Estimates for ideal, clean interfaces

estimated r²SCAN+rVV10 gives monoclinic ZrS$_3$(001)/trigonal La$_2$O$_2$S(0001) a work of separation of 0.4 J/m².
estimated r²SCAN+rVV10 gives trigonal SrZn$_2$P$_2$(0001)/NaCl-type TbN(100) a work of separation of 1.1 J/m².